Values estimated by a neural network for known or invented materials (not simulated directly):

Within ML-r²SCAN, ScRu on AlGaSb2(001) is found to have an interfacial energy γ of -0.33 J m⁻².